Neural-network predictions for materials that may not exist.

ML-r2SCAN run on orthorhombic AlPdSn₂F₁₁ [Cmc2₁, no. 36] finished: average electron effective mass = 12.8 mₑ
ML-r2SCAN run on Y2Cr3O12 [C222] finished: average electron effective mass = 1.81 mₑ
ML-r²SCAN, over all directions run on monoclinic YMo₂N₅ [P2₁/c, no. 14] finished: average electron effective mass = 2.02 mₑ
ML-r2SCAN run on Ag3TeF7 [Cmc21] finished: average electron effective mass = 1.76 mₑ
ML-r2SCAN run on orthorhombic Tl₃AsF₈ [C222, no. 21] finished: average electron effective mass = 1.21 mₑ
ML-r2SCAN run on Hf3UPb3O12 [Cmm2] finished: average electron effective mass = 26.0 mₑ
ML-r²SCAN+rVV10 run on monoclinic (C₂H₆OTe)(CHBr₃) [Cc, no. 9] finished: average electron effective mass = 2.69 mₑ
ML-r²SCAN+rVV10 run on orthorhombic K₅AgH₄ [Immm, no. 71] finished: average electron effective mass = 0.64 mₑ